Estimates, from a fitted model

compound | ML-estimated static dielectric constant
Na3Nb6Fe5O24 | 24.4
Ti4NbFeO12 | 46.1
Ba3CaTi4O12 | 400
EuSBr | 10.2
Ba5Ta3.83Nb0.17O15 | 30.0
Ba2CrPb2O9 | 13.5
Sr0.16Ba1.84ErTaY0.018O6.04 | 32.4
I41/amd Er0.9PBi0.1O4 | 9.8
YbTiPO6 | 16.2
Ca2EuMg8Nb5O24 | 20.6
orthorhombic CaSnAs2 (Pna2_1, no. 33) | 18.2
Cl0.98F0.02 | 3.18
Sr3MgNb2S9 | 30.1
Cd0.4Zn0.6GeAs2 | 14.6
CsKZnCdF6 | 8.9
Ba3TmSm3O9 | 26.5
As8Se2.43S5.67 | 13.1
BaNi2F6 | 7.4
Zn2SiS4 | 8.5
Ca5Ta3NbO15 | 33.4
Mn3CoNb2O9 | 19.9
Sr9P6Rh4O30 | 8.7
Fe8NiO13 | 19.2
TmTiTaO6 | 26.2